# Machine-learning estimates for possibly hypothetical materials (not first-principles results)

crystal  symmetry  system  functional  remark  trap depth Ec − Et (1+/0) [eV]
Cd2MgS3  Imm2, #44  dysprosium dopant on a cadmium site  ML-HSE06  further charges may be stable; 4f levels left out  0.0
CdBeTe2  R3m  Te on Be's site  ML-r²SCAN+rVV10 with HSE06 band edges  further charges may be stable  2.0
Bi2S5Zr  Cmcm, #63  sulfur-on-bismuth antisite defect  ML-DD-RSH-CAM  further charges may be stable  1.1
PtSi3P2  P1  Se on P's site  ML-DD-RSH-CAM  further charges may be stable  0.0
Br4CuIn  P-42c, #112  oxygen dopant on a bromine site  ML-DD-RSH-CAM  further charges may be stable  2.7
BiS6ScY2  Ibca, #73  yttrium-on-scandium antisite defect  ML-HSE06  further charges may be stable  2.4
Ba2Ga6O11  Pnnm, #58  tin dopant on a gallium site  ML-HSE06  further charges may be stable  0.2
GeIn2P4Zn  I-42m, #121  phosphorus vacancy defect  ML-DD-RSH-CAM  further charges may be stable  0.9
Rh2Se3Si3  R-3, #148  fluorine dopant on a selenium site  ML-DD-RSH-CAM  further charges may be stable  0.2
Lu2O5Zr  Cmcm, #63  niobium dopant on a zirconium site  ML-HSE06  further charges may be stable  1.8
MoS4W  P-6m2, #187  rhenium dopant on a molybdenum site  ML-r²SCAN+rVV10 with HSE06 band edges  further charges may be stable  0.4
AgCuHgSe4Si  I-4, #82  magnesium dopant on a copper site  ML-HSE06  further charges may be stable  0.0
Ba3Ge7  F-43m  interstitial H  ML-r²SCAN with HSE06 band edges  further charges may be stable  0.2
Sb2SiZn  I-42d, #122  antimony self-interstitial  ML-HSE06  further charges may be stable  0.8
YOF  P4/nmm  Cr on Y's site  ML-r²SCAN with HSE06 band edges  further charges may be stable  4.9
Bi3Nb2O8Sb  P21, #4  oxygen vacancy defect  ML-HSE06  further charges may be stable  0.6
Cr2GaO8Rb  C2/m, #12  hydrogen at an interstitial site  ML-r²SCAN with HSE06 band edges  further charges may be stable  1.7
CdHgSe2  Pmc21, #26  praseodymium dopant on a cadmium site  ML-HSE06  further charges may be stable; 4f levels left out  0.0
O3Si2Te  Cm, #8  nitrogen dopant on a silicon site  ML-HSE06  further charges may be stable  3.1
Ag2CdSnSe4  I-42m  Cd on Ag's site  ML-r²SCAN with HSE06 band edges  further charges may be stable  0.0
Cl2Rh3S4Tl  P-1, #2  sulfur vacancy defect  ML-HSE06  further charges may be stable  1.2
Al2Ge2O7  C2/c, #15  silicon dopant on an aluminum site  ML-r²SCAN with HSE06 band edges  further charges may be stable  0.4
MgSiSr  Pnma, #62  terbium dopant on a strontium site  ML-r²SCAN with HSE06 band edges  further charges may be stable; 4f levels left out  0.0
ClErMoO4  P21/c, #14  molybdenum-on-erbium antisite defect  ML-HSE06  further charges may be stable; 4f levels left out  2.0